Approximate values: calculated results with some random noise added.

Here the unrelaxed work of separation for 1L MoTe2/As(01-12) is given by approximate r2SCAN+rVV10 as 0.16 J/m².
The approximate HSE06 with spin–orbit coupling prediction for the electron barrier from the first layer into the second of the InAs/InP interface, pseudomorphic on InP(001) is 0.39 eV.
Method: approximate r2SCAN meta-GGA; property: energy relative to the main interface site (in place of As, in the eighth atomic layer of GaAs); structure: bismuth substituted for arsenic at the interface of Al0.25Ga0.75As grown on GaAs(001) (1.56×10¹⁴ per cm²); value: about -0.1 eV.
Estimated energy relative to the main interface site (as an interstitial, in the interior of Si) for Na in an interfacial interstitial site of the Si0.75Ge0.25/Si(110) heterostructure (1.19×10¹⁴ per cm²) (remark: the alloy is an ordered stand-in) (approximate r2SCAN meta-GGA): about 0.14 eV.
For the work of separation for GeS2(001) [P2_1/c]/BaS3(101) [P-42_1m], the approximate r2SCAN+rVV10 value is about 0.0 J/m².
